Machine-learning estimates, not calculations

monoclinic HfO2 (space group P21/c), Ni on Hf's site next to a vacancy of O by ML-predicted HSE06 hybrid DFT (remark: shallow levels aren't counted) → (+/0) charge transition level above the VBM 1.16 eV
molybdenite (molybdenum disulfide) (space group P63/mmc, No. 194), Ti–Lu complex (Ti_Mo–Lu_Mo) by ML-predicted HSE06 hybrid DFT (remark: shallow levels aren't counted) → (−/2−) charge transition level above the VBM 0.67 eV